compound	functional	remark	predicted optical band gap Eg from the Tauc plot [eV]
amorphous Ge–Sb–Se (5 at.% Ge, 49 at.% Sb and 46 at.% Se)	ML-r2SCAN with HSE06's shift	a learned potential made the glass; this method failed a lab check	0.75
amorphous AlSiBTiOx (Al:Si:B:Ti = 41:25:23:11)	ML-r2SCAN with HSE06's shift	a learned potential made the glass; this method failed a lab check	4.50
amorphous Si88Zr9B3 oxynitride with 6% N	ML-r2SCAN with HSE06's shift	a learned potential made the glass; this method failed a lab check	5.59
amorphous ZnSnWOx (Zn:Sn:W = 52:32:16)	ML-r2SCAN with HSE06's shift	a learned potential made the glass; this method failed a lab check	3.27